Estimates, from a fitted model

compound | ML-estimated bulk modulus B [gigapascals]
Mo3Sb5.6Te1.4 | 111
Ag2 C4 Co1 N4 | 24.8
C1 Dy1 Pt2 Rh2 | 212
B2 Mn1 O6 Ti1 | 153
SrBrCl | 34.9
Cd1 Cl1 F1 | 49.2
Mn5 Sn3 | 58
C9 Nb6 Se1 Ti6 | 223